Neural-network predictions for materials that may not exist.

Compound, Symmetry, Method, K [GPa]
orthorhombic Nb6Li5Al, "Immm, orthorhombic", ML-r2SCAN, 82
rhombohedral Sr3Ge2Nb2O12, "R-3m, rhombohedral", ML-r2SCAN, 187